ML-r2SCAN meta-GGA gives Al4 Ca3 Zn1 (space group Pmmn, #59) a real part of the dielectric function at 633 nm of -1.9.
ML-r2SCAN meta-GGA predicts that CuFe2Si2B (space group P4/mmm) has a real part of the dielectric function at 633 nm of 5.9.